YAu2Mg3 (Immm, no. 71) by ML-DFT (r2SCAN) → ρ × λ (best axis) 12 ×10⁻¹⁶ Ω m²
Zn2Mg2Sr (I4/mmm, no. 139) by ML-DFT (r2SCAN) → ρ × λ (best axis) 10 ×10⁻¹⁶ Ω m²
Ir3FeY2P4 (P-4m2, no. 115) by ML-DFT (r2SCAN) → ρ × λ (best axis) 21 ×10⁻¹⁶ Ω m²
Ni7In2Zn6V3La4 (Ima2, no. 46) by ML-DFT (r2SCAN) → ρ × λ (best axis) 23 ×10⁻¹⁶ Ω m²
Pt2Si3 (P63/mmc, no. 194) by ML-DFT (r2SCAN) → ρ × λ (best axis) 11 ×10⁻¹⁶ Ω m²
AlMnHf2C (P4/mmm, no. 123) by ML-DFT (r2SCAN) → ρ × λ (best axis) 19 ×10⁻¹⁶ Ω m²
AlCa2BaO (P4/mmm, no. 123) by ML-r2SCAN+rVV10 → ρ × λ (best axis) 24 ×10⁻¹⁶ Ω m²
AlScSr (Cmcm, no. 63) by ML-DFT (r2SCAN) → ρ × λ (best axis) 20 ×10⁻¹⁶ Ω m²
La3AuGa2 (P4/mmm) by ML-DFT (r2SCAN) → ρ × λ (best axis) 16 ×10⁻¹⁶ Ω m²
SnMn3Co2 (P4/mmm, no. 123) by ML-DFT (r2SCAN) → ρ × λ (best axis) 13 ×10⁻¹⁶ Ω m²
Cr7NbLi7P15 (P2/m, no. 10) by ML-DFT (r2SCAN) → ρ × λ (best axis) 32 ×10⁻¹⁶ Ω m²
Sn4AgPt3 (I4/mmm, no. 139) by ML-DFT (r2SCAN) → ρ × λ (best axis) 12 ×10⁻¹⁶ Ω m²
Au4Ag5Cu10Ga2Mg3 (Pmm2, no. 25) by ML-DFT (r2SCAN) → ρ × λ (best axis) 10 ×10⁻¹⁶ Ω m²
In3WAg6 (P21/m, no. 11) by ML-DFT (r2SCAN) → ρ × λ (best axis) 16 ×10⁻¹⁶ Ω m²
TiZr5C4 (C2/m) by ML-DFT (r2SCAN) → ρ × λ (best axis) 18 ×10⁻¹⁶ Ω m²
CuLaBa (R3c, no. 161) by ML-DFT (r2SCAN) → ρ × λ (best axis) 25 ×10⁻¹⁶ Ω m²
Sn2Ag2ScY (P3m1, no. 156) by ML-DFT (r2SCAN) → ρ × λ (best axis) 57 ×10⁻¹⁶ Ω m²
Ca2TiAl4P2W3 (P-6m2, no. 187) by ML-DFT (r2SCAN) → ρ × λ (best axis) 16 ×10⁻¹⁶ Ω m²
Cu4Ag7La3 (C2/m, no. 12) by ML-DFT (r2SCAN) → ρ × λ (best axis) 15 ×10⁻¹⁶ Ω m²
Ba8Pt2Au3 (C2/m) by ML-DFT (r2SCAN) → ρ × λ (best axis) 38 ×10⁻¹⁶ Ω m²
In8Ca6SiB3 (P-6m2, no. 187) by ML-DFT (r2SCAN) → ρ × λ (best axis) 17 ×10⁻¹⁶ Ω m²
SnZr2SiS2 (P-4m2, no. 115) by ML-DFT (r2SCAN) → ρ × λ (best axis) 31 ×10⁻¹⁶ Ω m²
InZr2Au3 (P21/m, no. 11) by ML-DFT (r2SCAN) → ρ × λ (best axis) 16 ×10⁻¹⁶ Ω m²
GdNaAs (Pnma, no. 62) by ML-DFT (r2SCAN) → ρ × λ (best axis) 41 ×10⁻¹⁶ Ω m²
Mn2Rh4FeSr (P4/mmm, no. 123) by ML-DFT (r2SCAN) → ρ × λ (best axis) 16 ×10⁻¹⁶ Ω m²
triiron tetraselenide (R-3m, no. 166) by ML-r2SCAN+rVV10 → ρ × λ (best axis) 21 ×10⁻¹⁶ Ω m²
Ga2PtNiLa (P4/nmm, no. 129) by ML-DFT (r2SCAN) → ρ × λ (best axis) 10 ×10⁻¹⁶ Ω m²
Pt5PdMg6 (Cmmm, no. 65) by ML-DFT (r2SCAN) → ρ × λ (best axis) 9 ×10⁻¹⁶ Ω m²
Sr2RhS3Ga4 (P-4m2, no. 115) by ML-DFT (r2SCAN) → ρ × λ (best axis) 17 ×10⁻¹⁶ Ω m²
InGaPdZr (Pmmm, no. 47) by ML-DFT (r2SCAN) → ρ × λ (best axis) 12 ×10⁻¹⁶ Ω m²
NiBiTe (P21/c) by ML-DFT (r2SCAN) → ρ × λ (best axis) 17 ×10⁻¹⁶ Ω m²
Pt2Pd19TaMgY4 (C2, no. 5) by ML-DFT (r2SCAN) → ρ × λ (best axis) 19 ×10⁻¹⁶ Ω m²